Formula  Space group  System  Theory  Remark  Result
Ga2AsP(110)–thallium interface  -  -  ML-DFT (r2SCAN)  -  specific interfacial energy 0.76 J/m^2
rhombohedral LaCuO2(01-12) covered by hexagonal NbAu2(11-20)  -  -  ML-r²SCAN+rVV10 with HSE06 band edges  this method failed a lab check  n-SBH 1.53 eV
AlP0.375Sb0.625/AlP on AlAs0.4375P0.5625(001)  -  -  ML-HSE06+SOC  this method failed a lab check  VBO (AlP0.375Sb0.625 relative to AlP) 1.40 eV
yttrium(0001) on a spinel-type magnesium aluminate (001) substrate  -  -  ML-r²SCAN+rVV10  this method failed a lab check  interfacial work of separation 1.16 J/m^2
Ca3Ni2Zn2N4  P-3m1, #164  -  ML-DFT (r2SCAN)  -  ωp 2.68 eV
Ta5Nb2CrMo4  P42/nmc, #137  -  ML-hybrid DFT (HSE06)  -  estimated electronic band gap 0.00 eV
orthorhombic distrontium germanide (100)/trigonal aluminum arsenate (0001)  -  -  ML-r²SCAN+rVV10 with HSE06 band edges  -  VBO (Sr2Ge relative to AlAsO4) 5.27 eV
HfP2O7  P21/c  (101) surface  an ML model of the study of adsorption in HSE06+D4 (starting from r²SCAN's structures)  -  ΔE_ads(OH) at the HSE06-D4 level 1.57 eV
Mn2NbFe6W3  P6322, #182  -  ML-DFT (PBEsol)  -  bulk elastic modulus 280 GPa
Co3Sb2Te2  C2/m  (001) surface  ML-RPBE  -  E_ads(O) from RPBE 1.32 eV
AlxGa1−xAs (x = 0.375)/aluminum arsenide heterostructure on Ge(001)  -  -  ML-HSE06+SOC  this method failed a lab check  VBO (Al0.375Ga0.625As relative to AlAs) 0.38 eV
amorphous Te47Sc27La26 oxynitride with 19% N  -  -  ML-r²SCAN+rVV10  a learned potential made the glass  elastic modulus 66 GPa
Ca2Co3O8  P2/c, #13  -  ML-r²SCAN+U  -  formation enthalpy -1.71 eV/atom
zinc selenide (001)–ZrPt3 interface  -  -  ML-r²SCAN with HSE06 band edges  this method failed a lab check  n-SBH 1.15 eV
CaO  Fm-3m, #225  calcium-site yttrium (Y_Ca)  ML-r²SCAN+rVV10 with HSE06 band edges  further charges may be stable  (0/+1) charge transition level above the VBM 5.32 eV
Mg4B6O13  I-43m, #217  oxygen-site hydrogen (H_O)  an ML model of the study of a defect (r²SCAN, against HSE06's band edges)  further charges may be stable  E_form (mid-gap Fermi level, growth conditions favoring the defect) 1.72 eV
NbZn2 (110)  Immm, #71  -  an ML model of the study of adsorption in HSE06 (starting from r²SCAN+rVV10's structures)  -  adsorption energy E_ads of CO calculated with the HSE06 hybrid functional -2.02 eV
YCuIn2  I4/mmm, #139  -  ML-DFT (r2SCAN)  -  room-temperature resistivity 17.0 μΩ cm
Si1−xGex (x = 0.34375)/GaAs0.3125P0.4375Sb0.25 heterostructure on Ge(110)  -  -  ML-HSE06+SOC  this method failed a lab check  VBO (Si0.65625Ge0.34375 relative to GaAs0.3125P0.4375Sb0.25) 0.01 eV
non-crystalline Lu3H2 (mass density 2.102 g cm⁻³)  -  -  ML-r²SCAN+rVV10  a learned potential made the glass  elastic modulus 72 GPa
NbGe2 on F-terminated diamond(110)  -  -  ML-r²SCAN with HSE06 band edges  this method failed a lab check  n-SBH 0.96 eV
zirconium carbide (100)/single-layer palladium disulfide contact  -  -  ML-r²SCAN+rVV10 with HSE06 band edges  this method failed a lab check  n-SBH 0.53 eV
non-crystalline silicon tantalum oxide (Si0.76Ta0.24O2.12)  -  -  ML-DFT (r2SCAN)  a learned potential made the glass  zero-frequency dielectric constant 5.79
CaCdCu2Sn4Te8  I-42m  -  ML-HSE06 with spin-orbit coupling where it matters, over all directions  -  me* 0.30 m_0